At the ML-r2SCAN with HSE06 band edges level, W₂B/Ge (111) (remark: this method failed a lab check) shows an electron barrier of 0.58 eV.

At the ML-DFT (r2SCAN) level, Zn₂SrO₃ in P2₁2₁2₁ (remark: without LO-TO splitting) shows a highest zone-center phonon frequency of 637 cm⁻¹.

According to ML-HSE06 with spin–orbit coupling, the In₀.₇₅Ga₀.₂₅As₀.₇₅P₀.₂₅/InGaP (In content 93.75%) heterojunction, (001) orientation, at the in-plane lattice constant of InP (remark: this method failed a lab check) has an electron barrier from the first layer into the second of 0.30 eV.

At the ML-r2SCAN+rVV10 level, the cubic HgTe (110) surface in F4̄3m shows an ionization potential of 5.13 eV.

According to ML-r2SCAN+rVV10 with HSE06 band edges, LaCuOSe (102) covered by OsSb₂ (110) has a valence offset (film less substrate) of -0.01 eV.

At the ML-r2SCAN+rVV10 and HSE06 level, BaO₂F₃ in P1̄ shows an electronic permittivity of 2.63.

At the ML-r2SCAN+rVV10 level, Cd₇CaCl₈F₈ in P2₁/m shows a hole mass of 3.15 m_e.

According to an ML model of a dielectric-dependent hybrid with spin–orbit coupling, the KTa₀.₅Sb₀.₅O₃/Sr₀.₅Pb₀.₅TiO₃ heterojunction, (001) orientation, at the in-plane lattice constant of KNbO₃ (remark: this method failed a lab check) has a hole barrier from the first layer into the second of -1.42 eV.